At the ML-r2SCAN+U level, K₆TiMn₂P₆O₂₁ (P3̄m1) shows an electron band mass of 13.8 m_e.

At the ML-r²SCAN level, Ba5Al4Ga6Sb10O35 (Cc) shows an electron band mass of 1.53 m_e.

According to ML-r²SCAN, ZnBe2N2 (I4/mmm) has an electron band mass of 0.46 m_e.

At the ML-r²SCAN level, Gd₂VO₆ (C2/c) shows an electron band mass of 11.3 m_e.